Compound; Functional; Remark; Electron Schottky barrier [eV]
C2/m Pt3Si(10-1) on P21/c NdS2(100); ML-r²SCAN+rVV10 with HSE06 band edges; "this method failed a lab check; 4f levels left out"; -0.16
cubic Fe(110)/hexagonal WSe2(0001) interface; ML-r²SCAN+rVV10 with HSE06 band edges; this method failed a lab check; 0.61
Pm-3m ScPt3(100) on P2/c InNbO4(110); ML-r²SCAN+rVV10 with HSE06 band edges; this method failed a lab check; 1.18
face-centered cubic Au(111)/tetragonal ZnGa2Te4(100) interface; ML-r²SCAN+rVV10 with HSE06 band edges; this method failed a lab check; 1.06
tetragonal CuMnAs(001)/Sr2Ga2O5(100) (Ima2) interface; ML-r²SCAN+rVV10 with HSE06 band edges; this method failed a lab check; 1.25
B2 NdZn(110)/tetragonal SnO(001) interface; ML-r²SCAN+rVV10 with HSE06 band edges; "this method failed a lab check; 4f levels left out"; -0.24
cubic CoSi2(110)/monoclinic LaNbO4(010) interface; ML-r²SCAN+rVV10 with HSE06 band edges; this method failed a lab check; 0.92
Fm-3m Au(100) on Cmc21 BaZnF4(110), fit 2; ML-r²SCAN+rVV10 with HSE06 band edges; this method failed a lab check; 3.52
tetragonal Mo2N(001)/orthorhombic HfGeTe4(010) interface; ML-r²SCAN+rVV10 with HSE06 band edges; this method failed a lab check; 0.30
R-3m Y2C(0001) on Pmc21 AlGaN2(010) [wurtzite (10-10)]; ML-r²SCAN+rVV10 with HSE06 band edges; this method failed a lab check; 1.88
Cmcm Hf3AlN(001) on Fd-3m La2Hf2O7(110); ML-r²SCAN+rVV10 with HSE06 band edges; this method failed a lab check; 1.61
bct In(001)/Pb3ZrS5(001) (I4/mcm) interface; ML-r²SCAN+rVV10 with HSE06 band edges; this method failed a lab check; 0.20